Machine-learning estimates, not calculations

TiO2 (space group P42/mnm), W migration by the interstitial mechanism, rutile, charge +2 by ML-r²SCAN -> migration barrier 1.76 eV
ZrO2 (space group P21/c), Sb migration by the interstitial mechanism, monoclinic, charge +3 by ML-estimated r²SCAN -> migration barrier 2.37 eV